# Learned estimates of DFT results for real and hypothetical materials

According to ML-RPBE, a (010)-oriented surface of Zr5B6 in Cmmm, #65 has an E_ads(H) from RPBE of -0.75 eV.

According to ML-r2SCAN+rVV10, two-layer ReSeS (remark: this method failed a lab check) has a work of separation of 0.333 J m⁻².